# Estimates from a network trained on simulations

Sr0.5Pb0.5SnO3/La0.5Y0.5LuO3 on Ba0.5Sr0.5HfO3(001) | an ML model of a dielectric-dependent hybrid+SOC (remark: this method failed a lab check) | conduction band offset E_c(second layer) − E_c(first layer): 3.40 eV
junction between PbSn0.5Ti0.5O3 and NaSbO3 on PrScO3(001) | an ML model of a dielectric-dependent hybrid+SOC (remark: this method failed a lab check) | conduction band offset E_c(second layer) − E_c(first layer): -1.72 eV
junction between β-Al1.25Ga0.75O3 and β-Al0.75Ga1.25O3 on β-Ga2O3(−201) | an ML model of a dielectric-dependent hybrid+SOC (remark: this method failed a lab check) | conduction band offset E_c(second layer) − E_c(first layer): -0.45 eV
CaSn0.5Ti0.5O3/NaSbO3 on KTaO3(001) | an ML model of a dielectric-dependent hybrid+SOC (remark: this method failed a lab check) | conduction band offset E_c(second layer) − E_c(first layer): -2.52 eV
junction between LaGaO3 and Sr0.5Pb0.5HfO3 on SrSnO3(001) | an ML model of a dielectric-dependent hybrid+SOC (remark: this method failed a lab check) | conduction band offset E_c(second layer) − E_c(first layer): -0.42 eV
Ba0.5Pb0.5Hf0.5Ti0.5O3/PbHfO3 on KNb0.5Sb0.5O3(001) | an ML model of a dielectric-dependent hybrid+SOC (remark: this method failed a lab check) | conduction band offset E_c(second layer) − E_c(first layer): -0.29 eV
junction between LaScO3 and SrZr0.25Ge0.75O3 on PrScO3(001) | an ML model of a dielectric-dependent hybrid+SOC (remark: this method failed a lab check) | conduction band offset E_c(second layer) − E_c(first layer): -1.90 eV
junction between CaSnO3 and SrHfO3 on KTaO3(001) | an ML model of a dielectric-dependent hybrid+SOC (remark: this method failed a lab check) | conduction band offset E_c(second layer) − E_c(first layer): 1.84 eV
junction between β-Al0.75In0.25GaO3 and β-Al0.5Ga1.5O3 on β-AlIn0.25Ga0.75O3(010) | an ML model of a dielectric-dependent hybrid+SOC (remark: this method failed a lab check) | conduction band offset E_c(second layer) − E_c(first layer): -0.02 eV
junction between Sr0.5Ca0.5ZrO3 and PbSnO3 on GdScO3(001) | an ML model of a dielectric-dependent hybrid+SOC (remark: this method failed a lab check) | conduction band offset E_c(second layer) − E_c(first layer): -1.88 eV
junction between β-Al1.25Ga0.75O3 and β-Al1.5In0.5O3 on β-Ga2O3(001) | an ML model of a dielectric-dependent hybrid+SOC (remark: this method failed a lab check) | conduction band offset E_c(second layer) − E_c(first layer): -0.28 eV
junction between β-Al0.75Ga1.25O3 and β-Al0.75In0.25GaO3 on β-In0.5Ga1.5O3(001) | an ML model of a dielectric-dependent hybrid+SOC (remark: this method failed a lab check) | conduction band offset E_c(second layer) − E_c(first layer): -0.12 eV